Estimates, from a fitted model

# ML-estimated linear thermal expansion coefficient [10⁻⁶/K]; ML-estimated melting point [kelvins]
Ba0.8Cr0.2 (space group Im-3m, no. 229) is 22.5, 882
Y2Zr3Si2O13 is 5.4, 2208
Ir0.4Rh0.6 is 7.6, 2275
CsV(HO2)2 is 26.1, 732
Mg2NiN2 is 14.0, 1785
Sn(WO4)2 is -6.0, 1530
Pd0.9Ru0.1 is 11.8, 1604
Cd2Ni is 17.6, 893
Ba1.39Ca0.001Si0.609O3 is 14.2, 1985
P2Rh15 is 9.3, 1863
CuAs3O9 is 9.4, 1027
Sc0.93Yb0.07BO3 (space group R-3c, no. 167) is 4.0, 1935
Zr3AlNO is 8.5, 2166
Sn(MoO4)2 is 8.5, 1159
BaIn2GeS6 is 10.9, 1267
Ni0.7Co0.3O is 11.2, 2001